VP on Ge(100)
functional: ML-r2SCAN with HSE06 band edges
remark: this method failed a lab check
n-type SBH: 0.64 eV